Predictions of a model fitted to DFT for known or invented materials (not first-principles results).

formula & functional & remark & work of separation [J/m²] \\
\hline
Fm-3m TiN(100) on Fm-3m Fe3Si(110) & ML-r²SCAN+rVV10 & this method failed a lab check & 2.10 \\
rhombohedral GeTe(11$\bar{2}$0)/tetragonal MgF$_2$(110) junction, coincidence cell 3 & ML-r²SCAN+rVV10 & this method failed a lab check & 0.29 \\